# Neural-network predictions

[ML-r2SCAN+rVV10] Au(001)–Na2O(110) (antifluorite type) interface (remark: this method failed a lab check): ideal work of separation = 1.1 J m⁻²
[ML-r2SCAN+rVV10] Rh(111)–N-terminated Ta2N(0001) (ε-Fe2N type) interface (remark: this method failed a lab check): ideal work of separation = 2.7 J m⁻²
[ML-r2SCAN+rVV10] Ga(010)–Mo2N(001) (anti-anatase type) interface (remark: this method failed a lab check): ideal work of separation = 2.5 J m⁻²
[ML-r2SCAN+rVV10] NiAl(110) on BaSO4(100) (baryte structure) (remark: this method failed a lab check): ideal work of separation = 0.5 J m⁻²
[ML-r2SCAN+rVV10] Rh(001) on MgCO3(10−14) (calcite structure) (remark: this method failed a lab check): ideal work of separation = 0.7 J m⁻²
[ML-r2SCAN+rVV10] Pt(001)–YAlO3(010) (orthorhombic perovskite type) interface (remark: this method failed a lab check): ideal work of separation = 2.0 J m⁻²
[ML-r2SCAN+rVV10] Nb(110)–Na2O(110) (antifluorite type) interface (remark: this method failed a lab check): ideal work of separation = 1.7 J m⁻²
[ML-r2SCAN+rVV10] Hf(0001)–YB6(111) (calcium hexaboride type) interface (remark: this method failed a lab check): ideal work of separation = 3.5 J m⁻²
[ML-r2SCAN+rVV10] Mg(0001)–MoN-terminated MoN(11−20) (δ-MoN type) interface (remark: this method failed a lab check): ideal work of separation = 2.4 J m⁻²
[ML-r2SCAN+rVV10] Pt(001)–C(0001) (graphite structure) interface (remark: this method failed a lab check): ideal work of separation = 0.6 J m⁻²
[ML-r2SCAN+rVV10] Ir(111) on W2C(101) (ζ-Fe2N structure) (remark: this method failed a lab check): ideal work of separation = 4.6 J m⁻²
[ML-r2SCAN+rVV10] Ag(001)–YF3(111) (β-YF3 type) interface (remark: this method failed a lab check): ideal work of separation = 0.5 J m⁻²
[ML-r2SCAN+rVV10] Cr(110)–Ta2B(101) (CuAl2 type) interface (remark: this method failed a lab check): ideal work of separation = 4.4 J m⁻²
[ML-r2SCAN+rVV10] CoAl(110)–TiO2(001) (anatase structure) interface (remark: this method failed a lab check): ideal work of separation = 1.4 J m⁻²
[ML-r2SCAN+rVV10] Rh(001)–IrSi(010) (MnP type) interface (remark: this method failed a lab check): ideal work of separation = 4.8 J m⁻²
[ML-r2SCAN+rVV10] Fe(110)–WSi2(001) (molybdenum disilicide type) interface (remark: this method failed a lab check): ideal work of separation = 4.3 J m⁻²